Estimates, from a fitted model

For each compound: ML-estimated band gap E_g [electron-volts]; ML-estimated shear modulus [GPa]; ML-estimated high-frequency dielectric constant
K₂Zn₀.₄Mg₀.₆Se₂O₆: 5.1 23.0 2.9
K₂P₁.₉₂V₀.₀₈WO₉: 2.9 23.9 2.8
EuCrSnO₅: 2.5 79 4.6
Rb₃InTeSe₄: 1.9 9.3 4.9
MgZr₀.₀₈Ti₁.₉₂O₅: 3.4 77 4.5
Cs₂Zr₃P₂H₂O₁₃: 5.3 40.2 3.1
LiGaBr₄: 4.9 7.4 3.1
ZnO0.41S0.59: 3.0 36.7 4.8
Mg0.8Zn0.2H6C5NO5: 3.7 11.1 2.6
Rb₁.₈₄Cs₀.₁₆SnCl₆: 4.5 6.2 2.7
CdN₀.₀₂O₀.₉₈: 2.4 47.8 5.3
Mg₃GeBi: 0.21 25.2 18
Sm₀.₄₃Sr₀.₅₇MnO₃: 1.2 90 6.3
Sr₀.₀₈Ba₀.₉₂ReH₉: 3.5 16.0 3.8
Be₃Al₁.₄Ga₀.₆Si₆O₁₈: 8.5 74 2.4
Mn₂Ga₂O₅: 3.3 64 3.9
Sr3LiGaS5 [P1]: 3.4 28.9 4.7
Sr5Si2Ge2O13: 5.5 46.9 2.9
Tb2ScLuV4O16: 3.5 52 4.1
K₂SnI₆: 1.5 4.73 4.3
GaN0.97C0.03: 3.3 118 5.1
BeP₂: 1.7 66 8
Cs2BaSe2 [Pbam]: 3.5 8.7 4.0
Sr₀.₈Ba₅.₂Mn₅O₁₆: 2.3 55 5.2
Li₉AlIn₄As₆P₂: 1.4 32.4 9
AlO: 3.6 66 3.9
Sn₂Se₅Sb₂: 0.79 19.0 22
Cs19Ce4Hg7H19Se19N4: 1.9 9.0 4.4
Zn₀.₂Bi₀.₈Te: 0.23 17.9 27
ScO₂: 5.0 88 4.2
BHS: 4.5 13.3 4.0
KMgCl₃: 7.9 15.5 2.7